Estimated by a model fitted to DFT

We ran surrogate r2SCAN+rVV10 on a film of Fm-3m YH2(110) on Pnma Ca2GeO4(010) (remark: this method failed a lab check: work of separation) and found that its work of separation (WoS) is 1.5 J m-2.
When Fm-3m Co2MnSi(111) on P63/mmc Mo2GaC(0001) is calculated with surrogate r2SCAN+rVV10, the work of separation (WoS) is 5 J m-2.